# Properties predicted by machine learning (not simulated directly)

## monoclinic YLiW2O8 [No. 12], at T = 300 K
ML-DFT-r2SCAN results
lattice thermal conductivity along [001]: 1.96 W/mK